Estimates for ideal, clean interfaces

{"formula": "I4/mmm TiAl3(101)/Pnma GaO2H(100) junction", "xc": "surrogate r2SCAN+rVV10", "remark": "this method failed a lab check: work of separation", "interfacial work of separation [J/m²]": 1.7}